crystal	symmetry	case	method	median τ of heat-carrying phonons [ps]
SiSn4GeTe4Se4	P1	at 300 K	ML-r²SCAN	11.6